Values estimated by a neural network for known or invented materials (not simulated directly):

[ML-HSE06 + SOC] GaAs0.5Sb0.5/Al0.875Ga0.125As on GaAs(001) (remark: this method failed a lab check): electron barrier from the first layer into the second = -0.06 eV
[ML-HSE06 + SOC] In0.5625Al0.1875Ga0.25As–HgS heterointerface grown on InP(001) (remark: this method failed a lab check): electron barrier from the first layer into the second = -0.79 eV
[ML-HSE06 + SOC] Ge0.875Sn0.125–Si0.78125Ge0.21875 heterointerface grown on Ge(001) (remark: this method failed a lab check): electron barrier from the first layer into the second = -0.54 eV
[ML-HSE06 + SOC] Al0.5Ga0.5As0.5625P0.4375–GaAs0.6875P0.3125 heterointerface grown on In0.25Al0.75As(001) (remark: this method failed a lab check): electron barrier from the first layer into the second = -0.06 eV
[ML-HSE06 + SOC] In0.5Ga0.5P–In0.25Ga0.75As heterointerface grown on GaAs(110) (remark: this method failed a lab check): electron barrier from the first layer into the second = -0.37 eV
[ML-HSE06 + SOC] CdS0.8125Te0.1875–Cd0.3125Mg0.6875S0.0625Se0.9375 heterointerface grown on In0.5Ga0.5As(001) (remark: this method failed a lab check): electron barrier from the first layer into the second = 0.71 eV
[ML-HSE06 + SOC] InP/Zn0.1875Mg0.8125S0.625Te0.375 on InP(110) (remark: this method failed a lab check): electron barrier from the first layer into the second = 0.78 eV
[ML-HSE06 + SOC] In0.5625Al0.4375P–Al0.5Ga0.5As0.9375P0.0625 heterointerface grown on GaAs(001) (remark: this method failed a lab check): electron barrier from the first layer into the second = 0.16 eV
[ML-HSE06 + SOC] AlAs0.5P0.5/Al0.1875Ga0.8125As on GaAs(001) (remark: this method failed a lab check): electron barrier from the first layer into the second = 0.27 eV
[ML-HSE06 + SOC] Hg0.3125Mg0.6875Se0.8125Te0.1875–In0.4375Al0.5625As0.75Sb0.25 heterointerface grown on InP(110) (remark: this method failed a lab check): electron barrier from the first layer into the second = 0.43 eV
[ML-HSE06 + SOC] In0.875Ga0.125As0.875Sb0.125–In0.6875Ga0.3125As heterointerface grown on InP(001) (remark: this method failed a lab check): electron barrier from the first layer into the second = 0.03 eV
[ML-HSE06 + SOC] Al0.9375Ga0.0625P0.0625Sb0.9375–In0.5625Al0.4375As heterointerface grown on AlAs0.25Sb0.75(001) (remark: this method failed a lab check): electron barrier from the first layer into the second = -0.75 eV
[ML-HSE06 + SOC] In0.75Al0.25As–AlAs heterointerface grown on InP(001) (remark: this method failed a lab check): electron barrier from the first layer into the second = 0.44 eV
[ML-HSE06 + SOC] In0.6875Al0.3125As0.8125P0.1875–In0.125Al0.1875Ga0.6875As heterointerface grown on AlAs0.9375P0.0625(001) (remark: this method failed a lab check): electron barrier from the first layer into the second = 0.11 eV
[ML-HSE06 + SOC] In0.75Ga0.25As/In0.1875Ga0.8125As0.5625Sb0.4375 on AlAs(001) (remark: this method failed a lab check): electron barrier from the first layer into the second = 0.55 eV
[ML-HSE06 + SOC] In0.125Al0.875As0.625Sb0.375–In0.375Al0.625As heterointerface grown on GaP(001) (remark: this method failed a lab check): electron barrier from the first layer into the second = 0.19 eV